Estimated by a model fitted to DFT

estimated r2SCAN+rVV10 predicts that I41/amd YSi2(001) on Pm-3m KZnF3(100) (remark: this method failed a lab check: work of separation) has an ideal work of separation of 0.79 J/m2. estimated r2SCAN+rVV10 gives R-3m Bi4Se3(0001) on P21/m In6S7(100) (remark: this method failed a lab check: work of separation) an ideal work of separation of 0.44 J/m2. estimated r2SCAN+rVV10 gives an aluminum(001)/Ta-terminated ditantalum nitride (10−11) (ε-Fe2N structure) stack (remark: this method has passed no lab check, and failed one on pairs that react) an ideal work of separation of 3.94 J/m2. estimated r2SCAN+rVV10 gives the TmTl(100)/YNiSb(110) interface (remark: this method failed a lab check: work of separation) an ideal work of separation of 2.23 J/m2.